# Approximate values from a learned model for known or invented materials

Zn(0001)–MgO(001) (rock salt type) interface by ML-r2SCAN+rVV10 (remark: this method failed a lab check) => ideal work of separation 0.57 J/m²
cubic YPd3(110)/tetragonal SnO(001) stack by ML-r2SCAN+rVV10 (remark: this method failed a lab check) => ideal work of separation 1.78 J/m²
Fe3Sb2O7Br [R3m] by ML-r2SCAN+U => hole effective mass 4.5 m0
Co2GaO4(100) surface [Fd-3m] by ML-r²SCAN => γ_surf 1.59 J/m²
Al2O3/crystalline Mo3NbN4 interface by ML-r²SCAN (remark: a learned potential made the glass; this method failed a lab check) => metal gate effective work function 3.59 eV
Mo3Os/AlN(0001) interface by ML-r2SCAN with HSE06 band edges (remark: this method failed a lab check) => electron injection barrier 2.82 eV
Al2In6Si4SeS3(102) surface [P21], from the bulk band edges by ML-r2SCAN+rVV10 => IP 5.16 eV
a-SiO2/a-HfO2 interface with Sm–Y oxide interlayer (cation ratio 50:50, total cation dose 3.6×10¹⁴ cm⁻²) by ML-r²SCAN (remark: a learned potential made the glass; this method failed a lab check; the HfO2 is largely crystalline) => ΔVt -0.453 V
orthorhombic FeAl3Si2(001)/anti-PbCl2-type Cs2S(101) by ML-r2SCAN+rVV10 with HSE06 band edges (remark: this method failed a lab check) => electron injection barrier 0.99 eV
P42/nmc Nb4O5(201) on R-3m Th3N4(0001) by ML-r2SCAN+rVV10 with HSE06 band edges (remark: this method failed a lab check) => electron injection barrier 0.58 eV
Mg2Ta2O7(021) surface [C2/m], from the bulk band edges by ML-r²SCAN => IP 8.57 eV
Y2AuZn2 [C2/m] by ML-r²SCAN => E_f -0.58 eV atom⁻¹
brownmillerite-type Ca2Al2O5, Mg-for-Al substitution by ML-r2SCAN with HSE06 band edges (remark: further charges may be stable) => acceptor ionization energy (0/1-) 1.04 eV
LaS/diamond(110) interface by ML-r²SCAN => areal energy density of the interface 4.28 J/m²
SrCr2Ga2C [P4/mmm] by ML-r²SCAN => plasma frequency ωp 2.43 eV
NaSeF5 [Pnma] by ML-HSE => estimated bandgap energy 7.00 eV
Cu5Hg2ZnGe2Te10(11-20) surface [P3m1] by an ML model of the study of adsorption in HSE06 (starting from r2SCAN's structures) => hybrid-DFT (HSE06) adsorption energy for *H -0.04 eV
Fr3CsTl2Co2F12 [P-1] by ML-r2SCAN+U => E_f -2.49 eV atom⁻¹
InH2 [Fm-3m] by ML-GGA-PBEsol => intrinsic resistivity at 300 K 12.1 μΩ cm
amorphous Si40N41H19 at 2.370 g/cm³ by ML-r2SCAN+rVV10 (remark: a learned potential made the glass) => ΔEf -0.74 eV atom⁻¹
CaSO4 [I41/amd] by ML-HSE => E_f -2.30 eV atom⁻¹
Fe(100)/ML Bi2Se3 by ML-r2SCAN+rVV10 => rigid work of separation 4.03 J/m²
Mn2Al3 [P4132] by ML-r²SCAN => orientation-averaged linear expansion coefficient α(300 K) 16.9 ppm/°C
a-Si17.3Al10.9Y9.4O57.5N5 by ML-r²SCAN (remark: a learned potential made the glass) => static dielectric constant 8.9